HfTaF2 (space group Amm2) by ML-r²SCAN -> hydrostatic bulk modulus 100 GPa
La2Rh4GeP3 (space group P-4m2) by ML-r²SCAN -> hydrostatic bulk modulus 157 GPa
Y3RhPt2Sn3 (space group P-62m) by ML-r²SCAN -> hydrostatic bulk modulus 117 GPa
Zn2Sn3O8 (space group P-1) by ML-r2SCAN+U -> hydrostatic bulk modulus 133 GPa
LaY7 (space group Fm-3m) by ML-r²SCAN -> hydrostatic bulk modulus 36 GPa
Zr5Ta5Ga8 (space group R3m) by ML-r²SCAN -> hydrostatic bulk modulus 151 GPa
Ca3As2 (space group P-3m1) by ML-r²SCAN -> hydrostatic bulk modulus 37 GPa
Mo3Ga8 (space group C2/m) by ML-r2SCAN+rVV10 -> hydrostatic bulk modulus 152 GPa